Machine-learning estimates, not calculations

Within surrogate HSE06 hybrid DFT, a nearest-neighbor V$_{Ga}$–Zr$_{Ga}$ pair in GaP is found to have a binding energy (positive if they attract) (Zr_Ga(+1) + v_Ga(-2) → Zr_Ga–v_Ga(-1)) of 1.07 eV.
A nearest-neighbor Sc$_{Hf}$–Fe$_{Hf}$ pair in HfO$_{2}$ (space group Pca2$_{1}$, No. 29) was studied in ML-estimated HSE06 hybrid DFT (remark: shallow levels aren't counted), where its transition level above valence band (+2/+1) equals 0.37 eV.
Ag migration by the interstitial mechanism in GaN (space group P63mc) (wurtzite, charge +2) was studied in ML-estimated r2SCAN meta-GGA, where its migration barrier equals 0.84 eV.
A nearest-neighbor H$_{i}$–Al$_{Si}$ pair in α-quartz SiO$_{2}$ (space group P3$_{2}$21, No. 154) was studied in surrogate HSE06 hybrid DFT, where its binding energy (positive if they attract) (between neutral defects) equals 5.93 eV.